# Output of a DFT surrogate (not calculations)

GaTbBa2O6 (space group P21/c, No. 14) / ML-r²SCAN / vibrational free energy at 298 K 6 meV atom⁻¹
AgFeNb6Li2Se2O24 (space group C2/c, No. 15) / ML-r²SCAN / vibrational free energy at 298 K 44 meV atom⁻¹
B3AsS3 (space group P213) / ML-r²SCAN / vibrational free energy at 298 K 57 meV atom⁻¹
V3Ba5O13 (space group P63/m, No. 176) / ML-r²SCAN / vibrational free energy at 298 K 17 meV atom⁻¹
Si2ZrIn (space group Fm-3m, No. 225) / ML-r²SCAN / vibrational free energy at 298 K -11 meV atom⁻¹
Fe3Zr (space group C2221, No. 20) / ML-r²SCAN / vibrational free energy at 298 K -11 meV atom⁻¹
ZnNiPIr (space group P-3m1, No. 164) / ML-r²SCAN / vibrational free energy at 298 K -14 meV atom⁻¹
Ga5N3Se2S (space group Pmm2, No. 25) / ML-r²SCAN / vibrational free energy at 298 K 20 meV atom⁻¹